Provenance: each value below was estimated by a machine-learned model emulating the named method, and none was calculated or measured. Some random noise has been added.

The ML-predicted r2SCAN+rVV10 functional places the separation energy per unit area (after relaxation, impurity kept on the side that minimizes the energy) for In(101) on anti-anatase-type Mo2N(100) with 6.0 atoms/nm² of Mn where the two meet (remark: this method has passed no lab check, and failed one on pairs that react) at 2.8 J/m².
Applied to a single C interstitial sitting between the Gd film and the SiGe(001) surface (remark: an idealized interface), ML-predicted r2SCAN gives the segregation energy (negative when the best interface site is more stable than a site inside the semiconductor) as about -4.96 eV.
The ML-predicted HSE06 functional places the neutral-state binding energy for the nearest-neighbour pair of an interstitial C atom and the As-on-Si substitution in SiGe (F-43m) at 1.1 eV.
For an interface between V3Rh and Ge(111) containing the S_i defect (remark: an idealized interface), we find the ML-predicted r2SCAN interfacial dopant segregation energy to be -2.4 eV.
For Au(111) deposited over N at 0.18 monolayer coverage on X2 oxyorthosilicate-type Y2SiO5(-111) (remark: not checked against measurements), ML-predicted r2SCAN gives the relaxed work of adhesion as about 0.7 J/m2.
ML-predicted HSE06 puts the cluster binding energy (isolated neutral vacancy and dopants minus the neutral cluster) for the vacancy-dopant cluster Sn2V in Ge at 1.4 eV.
